Estimates for ideal, clean interfaces

surrogate r2SCAN+rVV10 run on CaAgP(10-10) covered by BaZrO3(100) finished: W_sep = 1.57 J m⁻²